Machine-learning estimates for known or invented materials.

We ran ML-r2SCAN+rVV10 on orthorhombic Al3AsO3 (space group Amm2, orthorhombic) and found that its formation energy is -2.4 eV/atom. When a Sc_Mg center in rhombohedral MgS (space group R3m, rhombohedral) (in the growth that favours it most) is calculated with ML-r2SCAN with HSE06 band edges (remark: further charges may be stable), the formation energy with Fermi level in mid gap is -0.1 eV. When triclinic Si30H28O4S4 (space group P-1, triclinic) is calculated with ML-DFT-HSE06, the estimated band gap is 3.0 eV. When the monoclinic Sc6BiAs2S3 (20-1) surface (space group C2/m, monoclinic) is calculated with ML-DFT-r2SCAN, the surface energy is 0.7 J/m2. We ran ML-DFT-r2SCAN on the Zr_C + C_Zr antisite pair in rhombohedral Zr5C3N2 (space group R-3m, rhombohedral) (charge: 0) and found that its energy to exchange two nearby atoms is 11.3 eV. When Ag3InO3 (space group Fmmm) is calculated with ML-DFT-r2SCAN, the static dielectric constant is 13. When orthorhombic ScGaSiO5 (space group Pnma, orthorhombic) is calculated with ML-DFT-r2SCAN (remark: without LO-TO splitting), the highest zone-center phonon frequency is 1064 cm-1. We ran ML-HSE06+SOC on the junction between In0.125Ga0.875As0.625Sb0.375 and Hg0.5625Zn0.4375Se, pseudomorphic on InP(001) (remark: this method failed a lab check) and found that its hole barrier from the first layer into the second is 0.7 eV. We ran ML-DFT-HSE06 on tetragonal K2PtBr4 (space group P4/mmm, tetragonal) and found that its electronic permittivity is 3.0. We ran ML-r2SCAN+rVV10 on the Rh(110)/monolayer phosphorene contact and found that its unrelaxed work of separation is 5.0 J/m². When amorphous Ga34S66 is calculated with ML-r2SCAN with HSE06's shift (remark: a learned potential made the glass; this method failed a lab check), the estimated Tauc gap is 2.5 eV. We ran ML-r2SCAN+rVV10 on Sr3CaPd2N (space group Immm) and found that its estimated band gap is 0.0 eV. When Mo3Os on ZnO(10-10) is calculated with ML-DFT-r2SCAN, the interface energy is 1.7 J/m². We ran ML-DFT-HSE06 on the trigonal Sn2TaF9 (10-10) surface (space group P-3m1, trigonal) (from the bulk band edges) and found that its ionization energy is 7.7 eV. We ran ML-DFT-HSE06 on a-Al-Mg-Sc-Si-O (cation ratio Al:Mg:Sc:Si = 62:24:11:3) (remark: a learned potential made the glass) and found that its estimated gap with tail states is 5.1 eV. When orthorhombic Mg3WN4 (space group Pmn21, orthorhombic) is calculated with ML-evGW0, the estimated band gap is 5.6 eV.